Machine-learning estimates, not calculations

ML-estimated HSE06 run on zinc-blende SiGe in F-43m, vanadium (V, which isn't a vacancy) on Si's site next to interstitial H, an ordered alloy finished: binding energy (E_F = E_v + E_g/2, positive = bound) = 0.83 eV
surrogate HSE06 run on wurtzite AlN, Se_N-Zr_Al complex finished: binding energy (positive if they attract) (Se_N(+1) + Zr_Al(0) → Se_N–Zr_Al(+1)) = 0.41 eV
ML-HSE06 run on cubic BN, 1NN complex of Zn substituting for B with C occupying one B site finished: binding energy of the complex formed via C_B(+1) + Zn_B(0) → C_B–Zn_B(+1) = 0.48 eV
ML-predicted HSE06 run on monoclinic HfO2, Be_Hf-H_i complex finished: defect-pair binding energy for Be_Hf(-2) + H_i(+1) → Be_Hf–H_i(-1) = 1.56 eV
ML-predicted HSE06 run on hafnon, HfSiO4, Y on the Hf sublattice and an empty Si lattice site on neighbouring sites finished: binding energy of the 0 complex = 1.02 eV
ML-HSE06 run on monoclinic ZrO2 in P21/c, first-neighbour pair formed by a single Cl atom replacing O and a single Be interstitial finished: binding energy of the complex formed via Cl_O(0) + Be_i(0) → Cl_O–Be_i(0) = 0.39 eV
ML-predicted HSE06 run on bixbyite In2O3, Be_In substitutional defect in the first coordination shell of an extra O atom between lattice sites finished: fixed-charge binding energy (q = -1) = 0.8 eV
ML-HSE06 run on crystalline InGaZnO4, with Ga and Zn ordered in rows, Mg on Ga's site next to interstitial O finished: binding energy at E_F = the valence band's top = 0.82 eV
ML-estimated HSE06 run on rutile SnO2, 1NN complex of Li substituting for Sn with one La atom in place of a host Sn atom finished: reaction energy gain for La_Sn(-1) + Li_Sn(0) → La_Sn–Li_Sn(-1) = 1.72 eV
ML-DFT-HSE06 run on zinc-blende GaAs in F-43m, B on Ga's site next to interstitial vanadium (V, which isn't a vacancy) finished: pair binding energy (neutral defects, > 0 is attractive) = 0.26 eV
surrogate HSE06 run on diamond, nearest-neighbor pair of antimony on the carbon site and substitutional chlorine on the carbon sublattice finished: pair binding energy for a Fermi level at the conduction band's bottom = 4.81 eV
ML-estimated HSE06 run on sphalerite (ZnS), Ti on Zn's site next to a vacancy of S finished: binding energy (positive if they attract) (between neutral defects) = 0.84 eV